| Crystal | Symmetry | Functional | Remark | Result |
|---|---|---|---|---|
| amorphous Si45K36B14Na5 oxide | - | ML-r2SCAN | a learned potential made the glass | static dielectric constant 5.8 |
| rhombohedral cesium erbium selenide CsErSe2 | R-3m | ML-r²SCAN+rVV10 | - | effective mass of electrons 0.5 m₀ |
| cubic Cs2LaSb3O10 | P23 | ML-r2SCAN | - | shear modulus G 57 GPa |
| rhombohedral Si2TeCl | R-3m | ML-r²SCAN+rVV10 | - | compression modulus 26 GPa |
| tetragonal zirconium rhodium silicide ZrRhSi2 | P4/mmm | ML-r2SCAN | - | compression modulus 175 GPa |
| PdAu3Zn6 | P21/m | ML-r2SCAN | - | estimated band gap 0.0 eV |
| trigonal Nb2Te4PtRh | P-31m | ML-r²SCAN+rVV10 | - | compression modulus 87 GPa |
| Si0.09375Ge0.90625/Si0.625Ge0.375 on Si(001) | - | ML-HSE06 + spin-orbit coupling | this method failed a lab check | valence band discontinuity ΔEv (positive if higher in the first layer) 0.6 eV |
| monoclinic sodium vanadium oxide Na3VO4 | C2/m | ML-HSE06 | - | estimated band gap 5.4 eV |
| amorphous Sb70Ti23Y7 oxynitride with 6% N | - | ML-r2SCAN | a learned potential made the glass | E_form -2.0 eV/atom |
| hexagonal VHSe2 | P63/mmc | ML-r²SCAN+rVV10 | - | estimated band gap 1.0 eV |
| orthorhombic GeSi2Se6 | Cmce | ML-r²SCAN+rVV10 | - | mh* 1.3 m₀ |